Machine-learning estimates, not calculations

| crystal | theory | remark | work of separation (WoS) [J m-2] |
|---|---|---|---|
| Cu3NbSe4(110)/HfSiO4(101) stack | surrogate r2SCAN+rVV10 | - | 0.7 |
| YB6(110)/Rb2PtCl6(110) stack | surrogate r2SCAN+rVV10 | this method failed a lab check: work of separation | 0.8 |
| Nb3Au(111)/CuS(0001) stack | surrogate r2SCAN+rVV10 | - | 3.9 |
| TaN(10-11) [P-62m]/K2Se(110) stack | surrogate r2SCAN+rVV10 | this method failed a lab check: work of separation | 1.1 |
| TiTe2(0001)/PdHg(111) stack | surrogate r2SCAN+rVV10 | - | 1.1 |
| Pt3Ge2(100)/Mo3Si(110) stack | surrogate r2SCAN+rVV10 | - | 4.2 |
| BeTe(110)/LaGaO3(100) stack | surrogate r2SCAN+rVV10 | - | 1.8 |
| Ta3Al2C(110)/Pd(110) stack | surrogate r2SCAN+rVV10 | - | 5.3 |
| Er(10-10)/RbI(100) stack | surrogate r2SCAN+rVV10 | this method failed a lab check: work of separation | 0.4 |
| YMg(100)/YIr2(100) stack | surrogate r2SCAN+rVV10 | - | 3.9 |
| In(001)/cubic TaN(100) stack | surrogate r2SCAN+rVV10 | - | 1.1 |
| YPt2(100)/MgAg(100) stack | surrogate r2SCAN+rVV10 | - | 2.7 |
| Pm-3m VRh3(100) on Fm-3m Mg2Ge(111) | surrogate r2SCAN+rVV10 | this method failed a lab check: work of separation | 2.7 |
| Sm(0001)/ScCl3(0001) stack | surrogate r2SCAN+rVV10 | this method failed a lab check: work of separation | 0.7 |
| F-43m NbFeSb(110) on P42/nmc HfO2(100) | surrogate r2SCAN+rVV10 | - | 1.6 |
| PdTe(10-10)/ScS(100) stack | surrogate r2SCAN+rVV10 | - | 0.9 |
| TiB2(10-12)/InTaO4(11-1) stack | surrogate r2SCAN+rVV10 | this method failed a lab check: work of separation | 2.2 |
| CuSe2(010)/Hf5Te4(100) stack | surrogate r2SCAN+rVV10 | - | 0.7 |
| NdSe(100)/BaSe3(100) stack | surrogate r2SCAN+rVV10 | this method failed a lab check: work of separation | 1.4 |
| TaS2(0001)/Au2O3(100) stack | surrogate r2SCAN+rVV10 | this method failed a lab check: work of separation | 0.4 |
| PtIn2(111)/ZrPtGe(100) stack | surrogate r2SCAN+rVV10 | - | 2.6 |
| Cu2SnTe3(010)/Mg2PN3(100) stack | surrogate r2SCAN+rVV10 | this method failed a lab check: work of separation | 0.5 |
| YbHg(110)/Ti2C(100) stack | surrogate r2SCAN+rVV10 | - | 2.2 |
| TiGe2(010)/Al(111) stack | surrogate r2SCAN+rVV10 | - | 2 |
| W5Si3(110)/RbBr(110) stack | surrogate r2SCAN+rVV10 | this method failed a lab check: work of separation | 0.6 |
| FeCo(110)/Sr2Ta2O7(010) stack | surrogate r2SCAN+rVV10 | this method failed a lab check: work of separation | 1.1 |
| PdCoO2(0001)/HfMo2(110) stack | surrogate r2SCAN+rVV10 | - | 5.7 |
| Pnma SrRuO3(010) on Fm-3m LaN(100) | surrogate r2SCAN+rVV10 | this method failed a lab check: work of separation | 4.5 |
| HfW2(110)/CoSb3(110) stack | surrogate r2SCAN+rVV10 | this method failed a lab check: work of separation | 3.6 |
| WN(0001)/SrTe(100) stack | surrogate r2SCAN+rVV10 | this method failed a lab check: work of separation | 1.7 |
| MoO3(100)/YF3(010) stack | surrogate r2SCAN+rVV10 | - | 0.2 |
| CaTi2O4(021)/Re(10-10) stack | surrogate r2SCAN+rVV10 | - | 3.5 |